Approximate values from a learned model for possibly hypothetical materials.

amorphous Hf64Mn36 oxynitride with 79% N; ML-r2SCAN+rVV10 (remark: a learned potential made the glass); mass density 8.20 g/cm^3
HgK2GeS4 (110) [I-42m, No. 121]; ML-r2SCAN+rVV10; valence band maximum below the vacuum level 3.78 eV
orthorhombic SrSnO3(001) with a tetragonal TiAl3(101) overlayer; ML-r2SCAN+rVV10 with HSE06 band edges (remark: this method failed a lab check); n-type Schottky barrier height -0.19 eV
Pt12Pd5Ni5InAl [R3m, No. 160]; ML-r²SCAN; plasma frequency ω_p 4.27 eV
ML WSSe (Se side down) on an Al(110) electrode; ML-r2SCAN+rVV10; unrelaxed interfacial cleavage energy 0.48 J m⁻²
In0.375Al0.625P0.9375Sb0.0625/In0.0625Ga0.9375As0.4375P0.5625 heterostructure on a (110) In0.3125Ga0.6875As substrate; ML-HSE06 with spin–orbit coupling (remark: this method failed a lab check); valence-band edge of In0.375Al0.625P0.9375Sb0.0625 above that of In0.0625Ga0.9375As0.4375P0.5625 -0.38 eV
Zr2MnGa9Ag2Sn [P6/mmm]; ML-r²SCAN; K_0 89 GPa
melt-quenched amorphous Si24.7Ta9.2O53.5N12.6; an ML model of a learned potential; mass density 3.81 g/cm^3
melt-quenched amorphous Hf25.9Sr5.4Lu4.7O64.1; ML-r²SCAN (remark: a learned potential made the glass); static dielectric constant 17.1
melt-quenched amorphous Si19.2Zr5.8B5.5Ti3.8O65.8; ML-r²SCAN (remark: a learned potential made the glass); static dielectric constant 6.31
InBa6N5 [P63/mcm, No. 193], H interstitial (H_{i}); ML-HSE06 (remark: further charges may be stable); (0/+1) CTL above the VBM 1.18 eV
kieserite (MgSO4·H2O), Mn incorporated on the Mg sublattice (Mn_{Mg}); ML-r2SCAN with HSE06 band edges (remark: further charges may be stable); acceptor ionization energy (-1/0) 6.61 eV
AlAs/AlAsP (P content 25%) heterostructure on a (110) Al0.625Ga0.375P substrate; ML-HSE06 with spin–orbit coupling (remark: this method failed a lab check); conduction-band edge of AlAs0.75P0.25 above that of AlAs -0.01 eV
P-3m1 MgBr2(0001) on F-43m CdSe(100); ML-r2SCAN+rVV10 with HSE06 band edges; valence-band edge of MgBr2 above that of CdSe -2.57 eV
ML PtS2 on a Sn(101) electrode; ML-r2SCAN+rVV10; unrelaxed interfacial cleavage energy 0.48 J m⁻²
Bi2SrMgRbCs (010) [Pmc21, No. 26]; ML-r²SCAN; valence band maximum below the vacuum level 1.84 eV
GaYCaO4 [R32, No. 155], at 300 K; ML-r²SCAN; lattice contribution to thermal conductivity in the isotopically pure limit 3.18 W m-1 K-1
Sn5CaCs12At12 [P3m1, No. 156]; ML-r²SCAN; shear modulus of elasticity 4.81 GPa
ML GeSe on a Nb(110) electrode; ML-r2SCAN+rVV10 with HSE06 band edges (remark: this method failed a lab check); n-type Schottky barrier height 0.99 eV
Ga2SrAs2 [P2/m, No. 10], Ge incorporated on the As sublattice (Ge_{As}); ML-r2SCAN with HSE06 band edges (remark: further charges may be stable); (0/+1) CTL above the VBM 0.01 eV
I-42d AgAlS2(101) on Fm-3m LaN(100); ML-r2SCAN+rVV10 with HSE06 band edges; valence-band edge of AgAlS2 above that of LaN -1.47 eV
CoSi2/3C-SiC(100) Schottky junction; ML-r²SCAN; interfacial energy per unit area (γ_int) 1.96 J m⁻²
Mg solute in hcp Co at 400 K; ML-r²SCAN; grain-boundary segregation free energy ΔG_seg -0.49 eV
W4ZnGa [P4/mcc], (102) surface; ML-PBEsol; electron work function 4.58 eV
YGa6 on ZnO(000-1); ML-r²SCAN; interfacial energy per unit area (γ_int) -1.23 J m⁻²
Ba2OCl2 (100) [Ibam, No. 72]; ML-r²SCAN; valence band maximum below the vacuum level 4.94 eV
RuInBiO6 [P-31c, No. 163]; ML-r²SCAN; K_0 125 GPa
melt-quenched amorphous B37.6Si2O60.4; ML-r2SCAN with HSE06's shift (remark: a learned potential made the glass; this method failed a lab check); predicted Tauc gap 8.05 eV
CaCo2Ga5 [Immm]; ML-r²SCAN; heat of formation -0.27 eV per atom
ScSe/β-Ga2O3(001) Schottky junction; ML-r2SCAN with HSE06 band edges (remark: this method failed a lab check); n-type Schottky barrier height -0.06 eV
AgYGe [P63mc, No. 186]; ML-HSE06; predicted band gap 0.00 eV
lithium manganese phosphate [P21, No. 4]; ML-r2SCAN+U; heat of formation -2.50 eV per atom